Surrogate-model predictions

Compound  Space group  Case  Theory  Pairing energy for neutral pair from neutral constituents (isolated defects minus complex) [eV]
monoclinic HfO2  P21/c  Cu interstitial neighboring the H interstitial  ML-predicted DFT-HSE06  3.17